Estimates, from a fitted model

For each compound: ML-estimated bandgap [eV]; ML-estimated incompressibility [GPa]; ML-estimated volume per atom [Å³]; ML-estimated formation enthalpy [eV/atom]
HoO3 (Cmcm, orthorhombic) = 4.02, 125, 11.77, -2.49
CsTl(PSe4)2 = 1.99, 15.6, 30.1, -0.41
SbLuZn2O6 = 3.74, 167, 11.69, -2.32
Na19La2SbPb3O21 = 2.59, 62, 14.14, -1.83
MgI2O8 = 3.37, 38.1, 13.81, -0.68
Mn2AlV3Ga2O14 = 2.02, 114, 12.08, -2.45
K2Te3Hg3Se = 1.31, 22.3, 32.6, -0.58
Sr3Ge2O5F4 = 5.54, 74, 14.26, -3.15